Machine-learning estimates, not calculations

Formula, Functional, Remark, Interface separation energy [J/m^2]
B2 TiTc(100)/tetragonal Nb5Se4(110) interface, ML-predicted r2SCAN+rVV10, -, 2.6
hexagonal Co(10-10)/cubic SrF2(111) interface, ML-predicted r2SCAN+rVV10, this method failed a lab check: work of separation, 0.5